# Predictions of a model fitted to DFT for known or invented materials (not calculations)

We ran ML-r2SCAN+rVV10 on amorphous Hf55Zr36Sr9 oxide (remark: a learned potential made the glass) and found that its mass density is 7.54 g/cm^3.
We ran ML-HSE06 on Mg$_2$ZnW$_3$O$_{12}$ (P2/c) and found that its E$_f$ is -2.28 eV/atom.
We ran ML-r2SCAN+rVV10 on P4/mmm Sr2Nb5O9(001) on Pm-3m ErMg(100), fit 2 (remark: this method failed a lab check) and found that its work of separation per unit area is 2.46 J/m².
We ran ML-r²SCAN on 6H-SiC(000$\bar{1}$) covered by Be and found that its areal energy density of the interface is 2.06 J/m².
When the P$\bar{6}$m2 ZrTe(10$\bar{1}$0)/F$\bar{4}$3m ZnTe(110) interface is calculated with ML-r2SCAN+rVV10 with HSE06 band edges (remark: this method failed a lab check), the n-type Schottky barrier is 1.36 eV.
We ran ML-r²SCAN on Ta$_3$B$_2$ (Cmmm) and found that its plasma frequency ω$_p$ is 4.68 eV.
When the ScGa$_3$O$_6$ (1 1 0) surface (F$\bar{4}$3m) is calculated with ML-r²SCAN, the E$_{vac}$ − E$_{VBM}$ is 6.68 eV.
When Ba$_5$Al (P4/mmm) is calculated with ML-r²SCAN, the mean linear CTE at room temperature is 20.0 ppm/K.
When Ni$_2$Pd$_6$B (Pmmm) is calculated with ML-r²SCAN, the modulus of rigidity is 51 GPa.
We ran ML-r2SCAN+rVV10 on P$\bar{3}$m1 CaMg$_2$As$_2$(0001) on top of I4$_1$/amd HfSiO$_4$(100) (remark: this method failed a lab check) and found that its work of separation per unit area is 0.86 J/m².
When single-layer SnSe on a TiN(110) electrode is calculated with ML-r2SCAN+rVV10, the work per unit area to rigidly separate the interface is 3.06 J/m².
We ran ML-r2SCAN+rVV10 with HSE06 band edges on P31c Si$_3$N$_4$(10$\bar{1}$0) on top of P4mm BaTiO$_3$(210) and found that its E$_v$(Si$_3$N$_4$) - E$_v$(BaTiO$_3$) is 1.30 eV.
When P4$_2$/mmc PtS(100) on top of P4$_2$/m PdS(001) is calculated with ML-r2SCAN+rVV10 with HSE06 band edges, the E$_v$(PtS) - E$_v$(PdS) is 0.44 eV.
We ran ML-r2SCAN+rVV10 with HSE06 band edges on F-43m GaN(110) on P63/mmc MoS2(0001) and found that its E$_v$(GaN) - E$_v$(MoS$_2$) is -0.76 eV.
When the interface of AgSbO$_3$ with KTaO$_3$ on a (001) SrTiO$_3$ substrate is calculated with an ML model of a dielectric-dependent hybrid+SOC (remark: this method failed a lab check), the E$_v$(AgSbO$_3$) - E$_v$(KTaO$_3$) is 0.86 eV.
When the BaMg$_2$Bi$_2$ (0001) surface (P$\bar{3}$m1) (from the bulk band edges) is calculated with ML-HSE06, the E$_{vac}$ − E$_{VBM}$ is 3.91 eV.